# Approximate values from a learned model for known or invented materials

We ran ML-HSE06 hybrid DFT on the (113) surface of Cu3Bi2B2Pb2O11 (Fmm2) (from the bulk band edges) and found that its valence band maximum below the vacuum level is 6.01 eV.
We ran ML-HSE06 hybrid DFT on a (001)-oriented surface of AgCd₂AlS₄ (silver cadmium aluminum sulfide) (I4̄2m) (from the bulk band edges) and found that its valence band maximum below the vacuum level is 6.16 eV.
We ran ML-r2SCAN+rVV10 on a (001)-oriented surface of Ba₂Ca₂Sb₂O (I4/mmm) (from the bulk band edges) and found that its valence band maximum below the vacuum level is 2.84 eV.
We ran ML-HSE06 hybrid DFT on a (0001)-oriented surface of tusionite (MnSn(BO₃)₂) (from the bulk band edges) and found that its valence band maximum below the vacuum level is 5.53 eV.
We ran ML-HSE06 hybrid DFT on a (112̄0)-oriented surface of Sr₅Ag₂F₁₂ (strontium silver fluoride) (P31c) (from the bulk band edges) and found that its valence band maximum below the vacuum level is 6.17 eV.
When a (010)-oriented surface of Rb₂MgH₈ (rubidium magnesium hydride) (Cmcm) (from the bulk band edges) is calculated with ML-r2SCAN meta-GGA, the valence band maximum below the vacuum level is 4.67 eV.
When a (111)-oriented surface of CdGa₈GeSe₁₄ (Aea2) (from the bulk band edges) is calculated with ML-r2SCAN meta-GGA, the valence band maximum below the vacuum level is 5.78 eV.
When a (100)-oriented surface of C₁₄H₁₀O₅ (C2/c) (from the bulk band edges) is calculated with ML-r2SCAN meta-GGA, the valence band maximum below the vacuum level is 5.33 eV.